Machine-learning estimates, not calculations

At the ML-estimated r2SCAN+rVV10 level, an In(101)/α-cristobalite-structured SiO2(111) stack (remark: this method failed a lab check: a work of adhesion's change between two substrates) shows a work of separation of 0.53 J/m².
At the ML-estimated r2SCAN+rVV10 level, a film of C15 NdPt2(111) on tetragonal CoPt(001) shows a work of separation of 4.24 J/m².
At the ML-estimated r2SCAN+rVV10 level, Cmcm LaRh(010) on Pnnm Bi2O2S(011) (remark: this method failed a lab check: work of separation) shows a work of separation of 1.51 J/m².
According to ML-estimated r2SCAN+rVV10, a film of monoclinic Pt3Si(10-1) on cubic ScAs(100) has a work of separation of 1.9 J/m².
At the ML-estimated r2SCAN+rVV10 level, a film of rock-salt LiI(100) on tetragonal PrOBr(001) shows a work of separation of 0.38 J/m².
At the ML-estimated r2SCAN+rVV10 level, a film of fcc Au(111) on orthorhombic CsS(010) (remark: this method failed a lab check: work of separation) shows a work of separation of 0.66 J/m².
At the ML-estimated r2SCAN+rVV10 level, a Mg(0001)/NiGe(210) stack (remark: this method has passed no lab check, and failed one on pairs that react) shows a work of separation of 1.87 J/m².